Estimates from a network trained on simulations for known or invented materials (not simulated directly).

PtSn (10-10) on rhombohedral Al2O3 (01-12) by ML-r²SCAN+rVV10 (remark: this method failed a lab check) -> W_sep 0.7 J m⁻²
Nb5Sb (Cmmm) by ML-DFT (r2SCAN) -> ρ(300 K) 46 μΩ-cm
BaTl electrode on amorphous HfO2 by ML-DFT (r2SCAN) (remark: a learned potential made the glass; this method failed a lab check) -> Φm,eff 3.3 eV
Si0.83La0.17OxNy glass (N/(N+O) = 0.59) by ML-r²SCAN with HSE06's shift (remark: a learned potential made the glass; this method failed a lab check) -> predicted Tauc bandgap Eg 4.7 eV
amorphous Te67Cu17Ge16 oxide by ML-r²SCAN+rVV10 (remark: a learned potential made the glass) -> E 49 GPa
Ba11CuRhAu3 (I4/m) by ML-DFT (r2SCAN) -> predicted E_gap 0.0 eV
Ca2MgTl6S6 (P1), at 300 K by ML-r²SCAN+rVV10 -> lattice thermal conductivity without isotope scattering 0.5 W/(m·K)
Sr0.5Ca0.5Zr0.75Sn0.25O3/LaScO3, pseudomorphic on KTaO3(001) by an ML model of a dielectric-dependent hybrid with spin–orbit coupling (remark: this method failed a lab check) -> barrier height for electrons going from Sr0.5Ca0.5Zr0.75Sn0.25O3 to LaScO3 0.5 eV
amorphous Sr0.5Ge0.5O1.09N0.27/4H-SiC heterojunction by ML-r²SCAN with hybrid band edges (remark: a learned potential made the glass; this method failed a lab check) -> CBO (Sr0.5Ge0.5O1.09N0.27 minus 4H-SiC) -0.2 eV
Na2Mn2S3 (C2/c) by ML-DFT (r2SCAN) (remark: without LO-TO splitting) -> maximum zone-center phonon frequency (no LO-TO splitting) 336 cm^-1
TaCu2NiSe4 (Pnma) by ML-DFT (r2SCAN) -> E_f -0.5 eV/atom
WMo2N6 (P-62m) by ML-DFT (r2SCAN) -> average linear thermal expansion coefficient at room temperature 3 ×10⁻⁶ K⁻¹
Mo2Co3Rh3 (P-6m2) by ML-DFT (r2SCAN) -> ħω_p 3.1 eV
Y6Ho5S (C2/m) by ML-DFT (r2SCAN) -> modulus of rigidity (G) 28 GPa
Si2Ge2BiSbP6 (P-3), vacant Sb site, growth conditions giving the lowest defect formation energy by ML-r²SCAN with HSE06 band edges (remark: further charges may be stable) -> energy of defect formation with the Fermi level at the gap centre 1.6 eV
amorphous Zr0.6Ca0.4O1.6/GaN heterojunction by ML-r²SCAN with hybrid band edges (remark: a learned potential made the glass; this method failed a lab check) -> CBO (Zr0.6Ca0.4O1.6 minus GaN) 1.7 eV
interface between Cd (0001) and NaF (001) by ML-r²SCAN+rVV10 (remark: this method failed a lab check) -> W_sep 0.3 J m⁻²
ordered Mg0.5Cd0.5Se (P42/nmc) by ML-hybrid DFT (HSE06) -> predicted E_gap 2.5 eV
Cu2CdGeTe2Se2 (C2), Ag on Cd's site by ML-hybrid DFT (HSE06) (remark: further charges may be stable) -> acceptor ionization energy (0/−) 0.0 eV
Ni3SnC (Pm-3m), C vacancy diffusion, path: the easiest by ML-r²SCAN on a learned potential's paths -> migration energy 1.9 eV
WB (001) contact on In4Se3 (010) by ML-r²SCAN+rVV10 with HSE06 band edges (remark: this method failed a lab check) -> Schottky barrier to the conduction band 0.1 eV
amorphous Si50Co34B10Al6 oxide by ML-r²SCAN with HSE06's shift (remark: a learned potential made the glass; this method failed a lab check) -> predicted Tauc bandgap Eg 4.5 eV
Mn2NiSb6 (P-31m) by ML-DFT (r2SCAN) -> ħω_p 2.8 eV
P-3m1 Cs2PtC2(10-10) on Fm-3m NaBr(110) by ML-r²SCAN+rVV10 (remark: this method failed a lab check) -> W_sep 0.2 J m⁻²